- potassium silicide (KSi) (space group P$\bar{4}$3n): ML-r²SCAN elastic constant C$_{44}$ 10.1 GPa